Machine-learning estimates, not calculations

At the ML-estimated HSE06 level, the Sn_Ga-Sr_Ga complex in wurtzite GaN [P63mc] shows a binding energy (positive if they attract) (between neutral defects) of 2.97 eV.

At the surrogate HSE06 level, one W atom in place of a host Hf atom directly beside Na at an interstitial site in polar orthorhombic HfO2 shows a binding energy (positive if they attract) (W_Hf(0) + Na_i(+1) → W_Hf–Na_i(+1)) of 0.19 eV.